Machine-learning estimates for materials that may not exist (not calculations).

We ran ML-r2SCAN+rVV10 on Pm-3m PrCd(100) on P-4m2 InGaAs2(001) [zincblende (100)], fit 2 (remark: this method failed a lab check) and found that its work of separation is 2.6 J/m².

When HfNiAl2 (P4/mmm) is calculated with ML-r²SCAN, the formation energy is -0.6 eV per atom.

We ran ML-r²SCAN on a TiZn3/H-terminated diamond (111) Schottky junction and found that its interface energy is 0.2 J/m².

When the Al0.5Ga0.5As0.25P0.75–In0.6875Al0.3125P heterointerface, (001) orientation, at the in-plane lattice constant of GaP is calculated with ML-HSE06 with spin–orbit coupling (remark: this method failed a lab check), the hole barrier from the first layer into the second is -0.2 eV.

When Mg6Ru5Zn (Immm) is calculated with ML-r²SCAN, the plasma frequency is 3.9 eV.

We ran ML-r2SCAN+rVV10 with HSE06 band edges on a Se-on-Zn antisite (SeZn) in Zn2MgSe3 (No. 9) (remark: further charges may be stable) and found that its transition level above valence band (0/-1) is 1.9 eV.

We ran ML-r²SCAN on a (01-12)-oriented surface of HoRbO2 (No. 166) and found that its surface energy is 0.7 J/m².

When Sr2CdWSe6 (Fm-3m) is calculated with ML-HSE06, the predicted band gap is 0.0 eV.

When lanthanum zinc pentaborate (No. 14) is calculated with ML-HSE06, the electronic permittivity is 3.1.

When PbTi3O7 (001) [P21/m] on Mg (0001) [P63/mmc] is calculated with ML-r2SCAN+rVV10 (remark: this method failed a lab check), the work of separation is 1.5 J/m².

When Cl incorporated on the O sublattice (ClO) in gallium orthophosphate (No. 152) is calculated with ML-HSE06 (remark: further charges may be stable), the transition level above valence band (+1/0) is 4.9 eV.

We ran ML-r2SCAN with HSE06 band edges on Er5Si3 on c-BN(001) (remark: this method failed a lab check; 4f levels left out) and found that its electron barrier is 3.3 eV.

When a largely disordered Zn3Ca gate electrode on a-ZrO2, interfacial oxygen 4.5 nm⁻² is calculated with ML-r²SCAN (remark: a learned potential made the glass; this method failed a lab check), the effective work function is 3.7 eV.

We ran ML-r2SCAN+U on Ni2ScNbO6 (P4/nmm) and found that its formation energy is -2.4 eV per atom.

We ran ML-HSE06 on a (013)-oriented surface of NiBa2O3 (No. 71) (from the bulk band edges) and found that its ionization energy is 3.6 eV.

We ran an ML model of a dielectric-dependent hybrid with spin–orbit coupling on the NaNb0.75Sb0.25O3–KNbO3 heterointerface, (001) orientation, at the in-plane lattice constant of NdScO3 (remark: this method failed a lab check) and found that its electron barrier from the first layer into the second is -0.3 eV.